Predictions of a model fitted to DFT for real and hypothetical materials (not calculations):

## P4/mbm Mo<sub>3</sub>B<sub>2</sub>(201) deposited on Pnma Cr<sub>3</sub>C<sub>2</sub>(001)
ML-r2SCAN+rVV10 results
remark: this method failed a lab check
work of separation W<sub>sep</sub>: 5.14 J/m^2

## O<sub>6</sub>Sn<sub>2</sub>Ti (11-23) (R3)
ML-r2SCAN results
γ<sub>surf</sub>: 1.36 J/m^2